Estimated by a model fitted to DFT

Q: What does estimated r²SCAN+rVV10 give for Cu2ZnGeS4(110) with an InAs(110) overlayer?
A: The work of separation (WoS) is 0.79 J/m².

Task: estimate the estimated r²SCAN+rVV10 result for I41/amd LuVO4(110) on P2/c MgWO4(010).
Answer: work of separation (WoS) 0.55 J/m²

Q: What does estimated r²SCAN+rVV10 give for P63/mmc Re(0001) on I41/a BaWO4(001) (remark: this method failed a lab check: work of separation)?
A: The work of separation (WoS) is 0.89 J/m².

Task: estimate the estimated r²SCAN+rVV10 result for Ba2PbO4(112) with a GaS(0001) overlayer.
Answer: work of separation (WoS) 0.29 J/m²

Task: estimate the estimated r²SCAN+rVV10 result for SiSe2(110) with a Si(100) overlayer.
Answer: work of separation (WoS) 0.38 J/m²

Task: estimate the estimated r²SCAN+rVV10 result for Ca(111) with a Ti5Se4(110) overlayer.
Answer: work of separation (WoS) 1.22 J/m²

Q: What does estimated r²SCAN+rVV10 give for Fm-3m LaBi(100) on P-62m Pd2Si(0001)?
A: The work of separation (WoS) is 1.74 J/m².

Task: estimate the estimated r²SCAN+rVV10 result for LaB6(111) with a TaNi2(110) overlayer.
Answer: work of separation (WoS) 3.01 J/m²

Task: estimate the estimated r²SCAN+rVV10 result for RbF(100) with a NdCd(110) overlayer (remark: this method failed a lab check: work of separation).
Answer: work of separation (WoS) 0.46 J/m²

Task: estimate the estimated r²SCAN+rVV10 result for orthorhombic BiVO4(010) with a ZnSnF6(01-12) overlayer.
Answer: work of separation (WoS) 0.74 J/m²

Task: estimate the estimated r²SCAN+rVV10 result for Pm-3n Nb3Te(110) on P63/mmc Zn(0001).
Answer: work of separation (WoS) 3.68 J/m²

Q: What does estimated r²SCAN+rVV10 give for PdHg(110) with a Nb2AlC(10-10) overlayer?
A: The work of separation (WoS) is 1.85 J/m².

Q: What does estimated r²SCAN+rVV10 give for RuO2(110) with a ZrAl3(001) overlayer?
A: The work of separation (WoS) is 3.71 J/m².

Task: estimate the estimated r²SCAN+rVV10 result for SrN6(001) with a FePd(001) overlayer (remark: this method failed a lab check: work of separation).
Answer: work of separation (WoS) 1.98 J/m²

Task: estimate the estimated r²SCAN+rVV10 result for ZrC(100) with an Ir2P(111) overlayer.
Answer: work of separation (WoS) 3.41 J/m²

Q: What does estimated r²SCAN+rVV10 give for tetragonal BaTiO3(110) with a MgGeAs2(110) overlayer?
A: The work of separation (WoS) is 1.24 J/m².

Task: estimate the estimated r²SCAN+rVV10 result for Sr2Sn(001) with a TaP(101) overlayer (remark: this method failed a lab check: work of separation).
Answer: work of separation (WoS) 1.78 J/m²

Task: estimate the estimated r²SCAN+rVV10 result for BaAgSb(0001) with a PtSi(101) overlayer (remark: this method failed a lab check: work of separation).
Answer: work of separation (WoS) 0.9 J/m²

Q: What does estimated r²SCAN+rVV10 give for PdCoO2(01-12) with a BaAg5(10-10) overlayer?
A: The work of separation (WoS) is 1.81 J/m².

Task: estimate the estimated r²SCAN+rVV10 result for CaO2(001) with a ZrGeO4(112) overlayer.
Answer: work of separation (WoS) 0.97 J/m²

Q: What does estimated r²SCAN+rVV10 give for Fm-3m Rh(100) on P4/nmm LaCuOS(101) (remark: this method failed a lab check: work of separation)?
A: The work of separation (WoS) is 2.08 J/m².

Task: estimate the estimated r²SCAN+rVV10 result for Nb3Ge(110) with a Nb5Ge3(110) overlayer.
Answer: work of separation (WoS) 4.52 J/m²

Task: estimate the estimated r²SCAN+rVV10 result for RbSmS2(0001) with a rhombohedral Al2O3(0001) overlayer.
Answer: work of separation (WoS) 0.43 J/m²

Q: What does estimated r²SCAN+rVV10 give for TiW(100) [bcc (100)] with a Ti2C(100) overlayer?
A: The work of separation (WoS) is 4.91 J/m².

Task: estimate the estimated r²SCAN+rVV10 result for La2Sn2O7(100) with a Mn2Au(001) overlayer (remark: this method failed a lab check: work of separation).
Answer: work of separation (WoS) 2.65 J/m²

Q: What does estimated r²SCAN+rVV10 give for Fe4N(100) with a LaZn5(0001) overlayer?
A: The work of separation (WoS) is 3.55 J/m².

Task: estimate the estimated r²SCAN+rVV10 result for Ru(0001) deposited on rhenium trioxide-structured ReO3(110) (remark: this method has passed no lab check, and failed one on pairs that react).
Answer: interfacial cleavage energy 1.3 J/m²

Q: What does estimated r²SCAN+rVV10 give for Fm-3m Ca(111) on Pm-3m NbO(110)?
A: The work of separation (WoS) is 1.75 J/m².

Q: What does estimated r²SCAN+rVV10 give for K2PtS2(011) with a Ta(100) overlayer (remark: this method failed a lab check: work of separation)?
A: The work of separation (WoS) is 1.1 J/m².

Q: What does estimated r²SCAN+rVV10 give for PbBrF(001) with a RbSmS2(0001) overlayer?
A: The work of separation (WoS) is 0.2 J/m².

Task: estimate the estimated r²SCAN+rVV10 result for AlAsO4(10-12) with a Hf5Al3N(10-10) overlayer (remark: this method failed a lab check: work of separation).
Answer: work of separation (WoS) 3.15 J/m²

Task: estimate the estimated r²SCAN+rVV10 result for CdF2(111) with a hexagonal MoS2(0001) overlayer.
Answer: work of separation (WoS) 0.32 J/m²